Estimates for ideal, clean interfaces

With ML-estimated r2SCAN+rVV10, we obtain for C2/m MnPS3(001)/F-43m CdS(110) a work of interfacial separation of 0.22 J m⁻².
With ML-estimated r2SCAN+rVV10, we obtain for Fm-3m Pt(111) on P63/m Nb3Te4(10-10) a work of interfacial separation of 2.16 J m⁻².
Calculations on Pnma TiB(001) on R3c Ag3AsS3(11-20) with ML-estimated r2SCAN+rVV10 (remark: this method failed a lab check: work of separation) yield a work of interfacial separation of 3.13 J m⁻².
With ML-estimated r2SCAN+rVV10, we obtain for P-31m BaSb2O6(11-20) on P42/mnm MgH2(100) a work of interfacial separation of 1.74 J m⁻².
Calculations on Cmcm CaSO4(001)/R-3m BaGeF6(11-20) with ML-estimated r2SCAN+rVV10 yield a work of interfacial separation of 0.44 J m⁻².
With ML-estimated r2SCAN+rVV10, we obtain for Pd(001)/Bi2O3(−101) (remark: this method failed a lab check: a work of adhesion's change between two substrates) a work of separation (WoS) of 1.24 J m⁻².
Calculations on Fm-3m Pt(100)/P42/mnm CoF2(101) with ML-estimated r2SCAN+rVV10 (remark: this method failed a lab check: work of separation) yield a work of interfacial separation of 0.86 J m⁻².
With ML-estimated r2SCAN+rVV10, we obtain for Im-3m Cr(111) on Pm-3m TiIr3(111) a work of interfacial separation of 4.51 J m⁻².
With ML-estimated r2SCAN+rVV10, we obtain for Pm-3m CoAl(110)/P21/c SrNb2O6(010) (remark: this method failed a lab check: work of separation) a work of interfacial separation of 1.22 J m⁻².
With ML-estimated r2SCAN+rVV10, we obtain for P6222 TaGe2(10-11)/I4/mmm In(110) a work of interfacial separation of 1.67 J m⁻².
Calculations on Pnma SrGd2O4(100)/P63mc CdBr2(0001) with ML-estimated r2SCAN+rVV10 yield a work of interfacial separation of 0.3 J m⁻².
Calculations on P42/nmc HfO2(101)/Pna21 ZnGeN2(100) with ML-estimated r2SCAN+rVV10 yield a work of interfacial separation of 1.83 J m⁻².
Calculations on P4mm PbTiO3(100)/I-42d CuPN2(101) with ML-estimated r2SCAN+rVV10 yield a work of interfacial separation of 1.52 J m⁻².
Calculations on Cmcm SrSn(001)/P212121 BeO2H2(001) with ML-estimated r2SCAN+rVV10 (remark: this method failed a lab check: work of separation) yield a work of interfacial separation of 0.48 J m⁻².
With ML-estimated r2SCAN+rVV10, we obtain for Cmce LaOS(110)/Pn-3m Cu2O(111) a work of interfacial separation of 1.21 J m⁻².
With ML-estimated r2SCAN+rVV10, we obtain for Ba(110) on Ga2O3(0001) (corundum structure) (remark: this method failed a lab check: a work of adhesion's change between two substrates) a work of separation (WoS) of 2.21 J m⁻².